Machine-learning estimates (not simulated directly):

crystal; symmetry; theory; result
Ni5Ta; Cmmm, #65; ML-DFT (r2SCAN); spin polarisation of the current 1 %
CLa4P; C2/c, #15; ML-DFT (r2SCAN); volume per atom 30.3 A^3/atom